Estimated by a model fitted to DFT

1. zinc-blende ZnS, F-N pair (F_{i}–N_{S}): surrogate HSE06 hybrid DFT pairing energy for N_{S}^{-1} + F_{i}^{-1} -> (N_{S}-F_{i})^{-2} (positive means attraction) -0.36 eV
2. 4H-SiC [P63mc], As on C's site next to Zn on Si's site: ML-HSE06 hybrid DFT pairing energy for neutral defects (positive means attraction) 3.7 eV
3. hexagonal lanthanum oxide, Zn-Zn pair (Zn_{La}–Zn_{La}): estimated HSE06 hybrid DFT pairing energy for Zn_{La}^{0} + Zn_{La}^{0} -> (Zn_{La}-Zn_{La})^{0} (positive means attraction) 0.73 eV
4. alpha-Al2O3 [R-3c], Fe on Al's site next to La on Al's site: surrogate HSE06 hybrid DFT pairing energy for Fe_{Al}^{+2} + La_{Al}^{+1} -> (Fe_{Al}-La_{Al})^{+3} (positive means attraction) -0.14 eV
5. alpha-germanium, Mn-C pair (Mn_{i}–C_{Ge}): surrogate HSE06 hybrid DFT pairing energy for C_{Ge}^{0} + Mn_{i}^{+2} -> (C_{Ge}-Mn_{i})^{+2} (positive means attraction) 0.12 eV
6. baddeleyite (zirconia), N-In pair (N_{O}–In_{Zr}): ML-HSE06 hybrid DFT pairing energy for In_{Zr}^{-1} + N_{O}^{+4} -> (In_{Zr}-N_{O})^{+3} (positive means attraction) 1.44 eV
7. HfO2 [Pca21], Mg on Hf's site next to interstitial Fe: surrogate HSE06 hybrid DFT pairing energy for Fermi level at the host's own trapped hole's level (positive means attraction) 0.42 eV
8. α-gallium nitride, Li-F pair (Li_{i}–F_{i}): ML-estimated HSE06 hybrid DFT pairing energy for neutral defects (positive means attraction) 3.43 eV
9. 2H-aluminum nitride, Cl-Cd pair (Cl_{N}–Cd_{Al}): estimated HSE06 hybrid DFT pairing energy for neutral defects (positive means attraction) 4.97 eV
10. cubic indium oxide, La-Hf pair (La_{In}–Hf_{In}): surrogate HSE06 hybrid DFT pairing energy for Hf_{In}^{+1} + La_{In}^{0} -> (Hf_{In}-La_{In})^{+1} (positive means attraction) 0.12 eV
11. B4 zinc oxide, Na-As pair (Na_{Zn}–As_{O}): ML-predicted HSE06 hybrid DFT pairing energy for As_{O}^{+3} + Na_{Zn}^{-1} + 2 h⁺ -> (As_{O}-Na_{Zn})^{+4} (positive means attraction) 3.99 eV
12. anatase (titanium dioxide), Y-W pair (Y_{Ti}–W_{Ti}): surrogate HSE06 hybrid DFT pairing energy for W_{Ti}^{+2} + Y_{Ti}^{-1} -> (W_{Ti}-Y_{Ti})^{+1} (positive means attraction) 0.22 eV
13. zircon (ZrSiO4), Hf-Ba pair (Hf_{Si}–Ba_{Zr}): estimated HSE06 hybrid DFT pairing energy for Ba_{Zr}^{-2} + Hf_{Si}^{0} -> (Ba_{Zr}-Hf_{Si})^{-2} (positive means attraction) 0.12 eV
14. monoclinic ordered Hf0.5Zr0.5O2 [Pc], Y-Ba pair (Y_{Hf}–Ba_{Hf}), chemically ordered alloy: ML-predicted HSE06 hybrid DFT pairing energy for Ba_{Hf}^{+1} + Y_{Hf}^{-1} -> (Ba_{Hf}-Y_{Hf})^{0} (positive means attraction) 0.24 eV
15. diamond cubic Si [Fd-3m], interstitial F next to interstitial Mn: ML-predicted HSE06 hybrid DFT pairing energy for F_{i}^{-1} + Mn_{i}^{+1} -> (F_{i}-Mn_{i})^{0} (positive means attraction) 1.3 eV
16. Cu2O [Pn-3m], Si on O's site next to interstitial N: estimated HSE06 hybrid DFT pairing energy for Si_{O}^{0} + N_{i}^{+2} -> (Si_{O}-N_{i})^{+2} (positive means attraction) 1.53 eV
17. cubic diamond (C), complex of Pt at a substitutional site and Mn at a substitutional site: ML-predicted HSE06 hybrid DFT pairing energy for Mn_{C}^{+1} + Pt_{C}^{+1} -> (Mn_{C}-Pt_{C})^{+2} (positive means attraction) 2.43 eV
18. beta-gallium oxide [C2/m], Co-In pair (Co_{i}–In_{Ga}): ML-estimated HSE06 hybrid DFT pairing energy for In_{Ga}^{0} + Co_{i}^{+2} -> (In_{Ga}-Co_{i})^{+2} (positive means attraction) -0.07 eV
19. h-BN [P63/mmc], Be on B's site next to Re on B's site: ML-estimated HSE06 hybrid DFT pairing energy for Fermi energy at the valence band edge (positive means attraction) 1.44 eV
20. β-silicon nitride, Br-Al pair (Br_{N}–Al_{Si}): estimated HSE06 hybrid DFT pairing energy for Al_{Si}^{-1} + Br_{N}^{-2} -> (Al_{Si}-Br_{N})^{-3} (positive means attraction) -0.82 eV
21. α-quartz silica [P3_221], Na-Cr pair (Na_{i}–Cr_{i}): ML-estimated HSE06 hybrid DFT pairing energy for Cr_{i}^{0} + Na_{i}^{+1} -> (Cr_{i}-Na_{i})^{+1} (positive means attraction) 0.44 eV
22. CaF2 [Fm-3m], Ga on F's site next to Y on Ca's site: ML-HSE06 hybrid DFT pairing energy for Ga_{F}^{-1} + Y_{Ca}^{-1} -> (Ga_{F}-Y_{Ca})^{-2} (positive means attraction) 0.61 eV
23. zinc-blende Si0.5Ge0.5, H-Sb pair (H_{i}–Sb_{Si}), chemically ordered alloy: estimated HSE06 hybrid DFT pairing energy for Sb_{Si}^{+1} + H_{i}^{-1} -> (Sb_{Si}-H_{i})^{0} (positive means attraction) 0.55 eV